In place of calculations or measurements, all entries below give a machine-learned model's estimate of what the named method would yield. Some random noise has been added.

For the defect-defect binding energy of the nearest-neighbour configuration of As on the Ge sublattice and the Ru_Ge substitutional defect in SiGe, ordered as zinc blende (the real alloy is random) (remark: all defects neutral), ML-HSE06 yields 1.7 eV.
The ML-HSE06 number for the neutral binding energy (referenced to the two isolated neutral defects, positive if pairing is favoured) of SiGe, ordered as zinc blende (the real alloy is random) containing a single Co atom replacing Ge and the Na interstitial as nearest neighbours is 1.59 eV.
Using ML-HSE06, we find that the pair binding strength (energy by which the neutral pair lies below its separate neutral constituents) for the S_Ge substitutional defect and the Sn-on-Ge substitution on neighbouring sites in SiGe is 0.2 eV.
In ML-HSE06, the pair binding energy associated with one Ni atom in place of a host Si atom adjacent to substitutional B in Si (Fd-3m) (remark: all defects neutral) is 0.0 eV.
As for the complex formed when the Li interstitial joins a vacancy decorated with two Te on adjacent substitutional sites in Si, the interstitial binding energy (relative to the existing neutral cluster and a distant neutral interstitial, positive if bound) with ML-HSE06 comes out at about 0.8 eV.
Checked the ML-HSE06 neutral-pair binding energy (positive when the pair is more stable than its separate neutral parts) for Te on the Ge sublattice adjacent to a single Zn interstitial in Ge and got 0.5 eV.
Within ML-HSE06, the pairing energy (isolated neutral defects minus neutral pair, positive if bound) for the first-neighbour pair formed by the C interstitial and Nb at an interstitial site in SiGe, ordered as zinc blende (the real alloy is random) comes to 1.39 eV.
For the PV cluster in silicon with the Pd_i defect attached, we find the ML-HSE06 interstitial trapping energy (energy before capture minus energy after, neutral charge states throughout) to be 4.4 eV.
Estimated binding energy (drop in energy from two distant neutral defects to one neutral pair) for the Zn_i defect next to Au on the Si sublattice in SiGe, ordered as zinc blende (the real alloy is random) (ML-HSE06): about 1.71 eV.
